According to ML-r2SCAN with hybrid band edges, the 4H-SiC–amorphous Ba0.2Mg0.8S interface (remark: a learned potential made the glass; this method failed a lab check) has an electron barrier from 4H-SiC into Mg0.8Ba0.2S1 of 0.28 eV.
At the ML-r2SCAN level, Ca3PtCu(0001) surface (R3, rhombohedral) shows a surface energy σ of 0.60 J m-2.
At the ML-r2SCAN level, a PtPb4/GaSb (001) stack shows an areal energy density of the interface of 0.46 J m-2.
At the ML-r2SCAN level, ZrTi3Ge2 (I4mm, tetragonal) shows an ωp of 3.04 eV.
According to ML-HSE06, a-As-Te-Ge-Ga (37 at.% Te, 17 at.% Ge and 9 at.% Ga, balance As) (remark: a learned potential made the glass) has an estimated bandgap energy with band tails omitted of 1.45 eV.
According to ML-r2SCAN+rVV10, C11H11ClO5Zn (P-1, triclinic) has a CBM effective mass of 6.3 mₑ.
According to ML-r2SCAN with HSE06 band edges, Mg incorporated on the Cu sublattice in Cu2Al2SeS3 (C2, monoclinic) (remark: further charges may be stable) has a transition level ε(+/0) measured from the VBM of 2.69 eV.
According to ML-r2SCAN, CsNa2Rb4B7O14 (P-1, triclinic) has a bulk modulus B of 34.3 GPa.